Formula	Symmetry	System	Method	Result
MnFe2(AuS4)2	P1, No. 1	-	ML-r2SCAN+U shifted to the HSE06 gap	photon energy hν at the 1 per micron onset of direct absorption 0.99 eV
ordered NbTe2Br1.5Cl0.5	P2/c, No. 13	at 300 K	ML-r2SCAN+rVV10	median mean free path of heat-carrying phonons 28.5 nm